Properties predicted by machine learning for known or invented materials (not calculations).

We ran ML-HSEsol on tetragonal ordered Mg0.5Cd0.5S (space group P-4m2, tetragonal) and found that its predicted band gap is 3.13 eV.

When monoclinic Zn2Si2AsP3 (space group C2, monoclinic) is calculated with ML-DFT-HSE06, the predicted band gap is 1.88 eV.

We ran ML-DFT-HSE06 on tetragonal CuGaSi2P4 (space group I-4, tetragonal) and found that its predicted band gap is 1.58 eV.

We ran ML-DFT-HSE06 on C16H18TePS2 (space group P-1) and found that its predicted band gap is 2.38 eV.